ML-r2SCAN+rVV10 with HSE06 band edges gives Be(0001) on CaF2(111) (fluorite structure) an n-type SBH of 3.96 eV.

ML-r2SCAN+rVV10 with HSE06 band edges gives the zircon-structured YVO4(100)–RuAl(110) interface an n-type SBH of 0.41 eV.

ML-r2SCAN+rVV10 with HSE06 band edges gives the zircon-structured YPO4(100)–Pd(001) interface an n-type SBH of 4.22 eV.

ML-r2SCAN+rVV10 with HSE06 band edges gives the delafossite-structured CuAlO2(01−12)–Sn(100) interface an n-type SBH of 1.56 eV.

ML-r2SCAN+rVV10 with HSE06 band edges gives the SiO2(101) (α-cristobalite type)–Pt(111) interface an n-type SBH of 4.67 eV.

ML-r2SCAN+rVV10 with HSE06 band edges gives Zn(0001) on CdF2(110) (fluorite structure) an n-type SBH of 0.51 eV.

ML-r2SCAN+rVV10 with HSE06 band edges gives the orthorhombic perovskite-structured NaTaO3(120)–La(001) interface an n-type SBH of -0.15 eV.

ML-r2SCAN+rVV10 with HSE06 band edges gives the scheelite-structured LiYF4(112)–Rh(001) interface an n-type SBH of 4.52 eV.

ML-r2SCAN+rVV10 with HSE06 band edges gives the matlockite-structured BiOCl(001)–NiAl(110) interface an n-type SBH of 0.31 eV.

ML-r2SCAN+rVV10 with HSE06 band edges predicts that the fluorite-structured CaF2(111)–CuPd(110) interface has an n-type SBH of 4.21 eV.

ML-r2SCAN+rVV10 with HSE06 band edges gives the wolframite-structured ZnWO4(010)–Co(0001) interface an n-type SBH of 0.58 eV.

ML-r2SCAN+rVV10 with HSE06 band edges predicts that the rock salt-structured KBr(110)–Zn(0001) interface has an n-type SBH of 2.50 eV.

ML-r2SCAN+rVV10 with HSE06 band edges gives the scheelite-structured SrMoO4(112)–CuPd(110) interface an n-type SBH of 1.37 eV.

ML-r2SCAN+rVV10 with HSE06 band edges predicts that the lithiophosphate-structured Li3PO4(110)–Ni(001) interface has an n-type SBH of 4.45 eV.

ML-r2SCAN+rVV10 with HSE06 band edges gives Re(0001) on NaCl(001) (rock salt structure) an n-type SBH of 2.85 eV.

ML-r2SCAN+rVV10 with HSE06 band edges predicts that the thortveitite-structured Sc2Si2O7(110)–Ta(110) interface has an n-type SBH of 1.60 eV.

ML-r2SCAN+rVV10 with HSE06 band edges gives the lithium metasilicate-structured Li2SiO3(100)–Ni(001) interface an n-type SBH of 3.04 eV.

ML-r2SCAN+rVV10 with HSE06 band edges gives the zircon-structured HfSiO4(100)–CuAu(101) interface an n-type SBH of 2.86 eV.

ML-r2SCAN+rVV10 with HSE06 band edges predicts that Ru(0001) on BaO(001) (rock salt structure) has an n-type SBH of 1.53 eV.

ML-r2SCAN+rVV10 with HSE06 band edges predicts that RuAl(110) on YTaO4(010) (M′-fergusonite structure) has an n-type SBH of 1.18 eV.

ML-r2SCAN+rVV10 with HSE06 band edges predicts that Mo(110) on WO3(001) (monoclinic tungsten trioxide structure) has an n-type SBH of 0.07 eV.

ML-r2SCAN+rVV10 with HSE06 band edges gives the orthorhombic perovskite-structured LaScO3(100)–Al(111) interface an n-type SBH of 1.70 eV.

ML-r2SCAN+rVV10 with HSE06 band edges predicts that the zabuyelite-structured Li2CO3(001)–Cr(110) interface has an n-type SBH of 3.15 eV.

ML-r2SCAN+rVV10 with HSE06 band edges predicts that the Mg-ended cubic perovskite-structured KMgF3(001)–Os(0001) interface has an n-type SBH of 5.12 eV.

ML-r2SCAN+rVV10 with HSE06 band edges predicts that the fluorite-structured CdF2(111)–Sr(111) interface has an n-type SBH of -0.13 eV.

ML-r2SCAN+rVV10 with HSE06 band edges gives the HfO2(110) (polar orthorhombic hafnia type)–CuPd(110) interface an n-type SBH of 3.21 eV.

ML-r2SCAN+rVV10 with HSE06 band edges gives Pb(001) on CdF2(110) (fluorite structure) an n-type SBH of 0.54 eV.

ML-r2SCAN+rVV10 with HSE06 band edges gives the zircon-structured HfSiO4(100)–CuPd(110) interface an n-type SBH of 3.00 eV.

ML-r2SCAN+rVV10 with HSE06 band edges predicts that the orthorhombic perovskite-structured LaScO3(100)–Cd(0001) interface has an n-type SBH of 2.28 eV.

ML-r2SCAN+rVV10 with HSE06 band edges predicts that the rhombohedral perovskite-structured LaAlO3(10−14)–Zr(0001) interface has an n-type SBH of 0.94 eV.

ML-r2SCAN+rVV10 with HSE06 band edges predicts that Ru(0001) on PbF2(111) (fluorite structure) has an n-type SBH of 2.38 eV.

ML-r2SCAN+rVV10 with HSE06 band edges predicts that the antifluorite-structured Na2O(111)–Cu(111) interface has an n-type SBH of 2.56 eV.